Machine-learning estimates, not calculations

Ag (111)/monazite-structured LaPO$_4$ (010) interface
functional: ML-estimated r²SCAN+rVV10
remark: this method failed a lab check: a work of adhesion's change between two substrates
work of separation: 0.51 J/m²

P-3m1 Mg3Sb2(0001) on R-3m CdCl2(0001)
functional: ML-estimated r²SCAN+rVV10
work of separation: 0.28 J/m²

Ti$_4$O$_5$ (100) [I4/m]/Ta$_4$N$_5$ (100) [I4/m] stack
functional: ML-estimated r²SCAN+rVV10
work of separation: 4.39 J/m²

Ba$_2$In$_2$O$_5$ (100) [Ima2]/CdS (110) [F-43m] stack
functional: ML-estimated r²SCAN+rVV10
work of separation: 1.56 J/m²